Estimates from a network trained on simulations

formula & space group & case & functional & phonon frequency below which 50% of the heat is carried [cm-1] \\
\hline
cubic CCs$_{2}$I$_{3}$LiO$_{2}$ & Fd$\bar{3}$m & at 300 kelvin & ML-DFT-r2SCAN & 24.1 \\
triclinic Na$_{3}$UAg$_{3}$O$_{6}$ (sodium uranium silver oxide) & P$\bar{1}$ & at 300 kelvin & ML-DFT-r2SCAN & 42.7 \\
CaCo2O4 & P4/nmm & at 300 K & ML-DFT-r2SCAN & 89.7 \\
hexagonal CaBr$_{2}$ (calcium bromide) & P$\bar{6}$2m & at 300 kelvin & ML-r²SCAN+rVV10 & 43.0 \\
AgUS3 & C2/m & at 300 K & ML-r²SCAN+rVV10 & 32.5 \\
monoclinic MnGaO$_{3}$ (manganese gallium oxide) & P2$_{1}$/m & at 300 kelvin & ML-r²SCAN+U & 77.7 \\
Cu1 Mg1 O12 P4 & C2/c & at 300 K & ML-r²SCAN+U & 57.1 \\
KAgSbPSe4 & P21/c & at 300 K & ML-r²SCAN+rVV10 & 20.6 \\